Output of a DFT surrogate for possibly hypothetical materials.

When Nb vacancy diffusion in Nb11Cr5 [Pm-3m] (path: the easiest) is calculated with ML-r2SCAN on a learned potential's paths, the diffusion energy barrier is 0.69 eV.
We ran ML-r2SCAN+rVV10 on a learned potential's paths on Gd vacancy diffusion in Gd5HfBi3 [P6_3/mcm] (path: the easiest) and found that its diffusion energy barrier is 1.18 eV.
When N vacancy diffusion in Ta2AuN [P6_3/mmc] (path: the easiest) is calculated with ML-r2SCAN on a learned potential's paths, the diffusion energy barrier is 2.96 eV.
When Ac_i migration in Ac2O3 [Ia-3] (ion charge: 3, path: the easiest) is calculated with ML-r2SCAN on a learned potential's paths, the diffusion energy barrier is 1.10 eV.
We ran ML-r2SCAN on a learned potential's paths on Ca vacancy diffusion in La5CaMg4 [P4/mmm] (path: the easiest) and found that its diffusion energy barrier is 0.70 eV.
When Se vacancy diffusion in orthorhombic Cu8SiSe6 (ion charge: -2, path: the easiest) is calculated with ML-r2SCAN+rVV10 on a learned potential's paths, the diffusion energy barrier is 0.74 eV.
When Zr_i migration in Zr [Im-3m] (path: the easiest) is calculated with ML-r2SCAN on a learned potential's paths, the diffusion energy barrier is 0.11 eV.
When O vacancy diffusion in pyrochlore Gd2Ge2O7 (ion charge: -2, path: the easiest) is calculated with ML-r2SCAN on a learned potential's paths, the diffusion energy barrier is 0.70 eV.